ML estimates for known or invented materials.

With ML-HSE, we obtain for a neutral S vacancy defect in S1 Sn1 Y2 (space group Cmcm) (S-rich) a ΔE$_f$ of 4.78 eV.

Calculations on a neutral O vacancy defect in Cu1 Na1 O6 Ta2 (space group R3) (O-rich) with ML-r²SCAN yield a ΔE$_f$ of 5.50 eV.

Calculations on a neutral S vacancy in La3AsS6 (space group P21) (S-rich) with ML-r2SCAN+rVV10 yield a ΔE$_f$ of 1.81 eV.

Calculations on a neutral O vacancy in La3YO6 (space group R-3) (O-rich) with ML-r²SCAN yield a ΔE$_f$ of 6.83 eV.